Machine-learning estimates, not calculations

Crystal	Theory	Remark	Work of separation [J/m²]
Ni2Si(100) on NdB3O6(10-1)	ML-estimated r2SCAN+rVV10	this method failed a lab check: work of separation	1
RbN3(001) on SrS(100)	ML-estimated r2SCAN+rVV10	-	0.5
W(110)/Si2N2O(010) interface	ML-estimated r2SCAN+rVV10	this method failed its lab check	2.7
Ta5B6(010) on SrSn(001)	ML-estimated r2SCAN+rVV10	-	2.1
Cu(111) on RbHoS2(11-20)	ML-estimated r2SCAN+rVV10	this method failed a lab check: work of separation	1.1
Hf5Al3N(10-10) on CaZrO3(001)	ML-estimated r2SCAN+rVV10	this method failed a lab check: work of separation	1.8
Zr(0001)/BaO-terminated BaSnO3(001) interface	ML-estimated r2SCAN+rVV10	this method failed a lab check: a work of adhesion's change between two substrates	1.6
P63mc ZnO(11-20) on P3121 BaZnO2(0001)	ML-estimated r2SCAN+rVV10	-	1.3
VTc(111) on TaTe2(20-1)	ML-estimated r2SCAN+rVV10	-	1.8
Ta2Se(001) on Li3Sb(100)	ML-estimated r2SCAN+rVV10	this method failed a lab check: work of separation	0.6
LaSb(100) on CeO2(111)	ML-estimated r2SCAN+rVV10	this method failed a lab check: work of separation	1.1
NbGe2(10-10) on CsAu(110)	ML-estimated r2SCAN+rVV10	this method failed a lab check: work of separation	1
Mo3Ga(110) on Fe(110)	ML-estimated r2SCAN+rVV10	-	4.9
Nb3Au(110) on AuSn(10-11)	ML-estimated r2SCAN+rVV10	-	3.2
Ta3B2(110) on InGaO3(0001)	ML-estimated r2SCAN+rVV10	this method failed a lab check: work of separation	3.3
P4132 Mo3Al2C(110) on P-3m1 Nd2O2Se(0001)	ML-estimated r2SCAN+rVV10	this method failed a lab check: work of separation	1.6
RhTe(10-10) on TiSb2(101)	ML-estimated r2SCAN+rVV10	-	1
NbC(100) on PtCoO2(11-20)	ML-estimated r2SCAN+rVV10	-	2.1
NiSi2(111) on BiFeO3(11-20)	ML-estimated r2SCAN+rVV10	this method failed a lab check: work of separation	2.1
MgH2(100) on ThSe2(101)	ML-estimated r2SCAN+rVV10	-	0.7
I4/mmm TiH2(112) on Pm-3m Ti3AlC(100)	ML-estimated r2SCAN+rVV10	-	3.4
ZrB2(10-11) on Co2MnSi(110)	ML-estimated r2SCAN+rVV10	-	3.7
P63/mmc Mg(0001) on Immm Li2PdO2(001)	ML-estimated r2SCAN+rVV10	this method failed a lab check: work of separation	0.9
I41/amd YSi2(001) on P-3m1 CaZn2As2(10-11)	ML-estimated r2SCAN+rVV10	this method failed a lab check: work of separation	0.9